Compound; Symmetry; Functional; Resistivity ρ at 300 K [micro-ohm cm]
W4Cr3; I4/mmm; ML-PBEsol+SOC; 12.4
SmRhGe; Pnma; ML-r²SCAN; 68